# Surrogate-model predictions (not first-principles results)

Within ML-r²SCAN, TlRb7Si2O8 (P-1, no. 2) is found to have an optical birefringence of 0.03.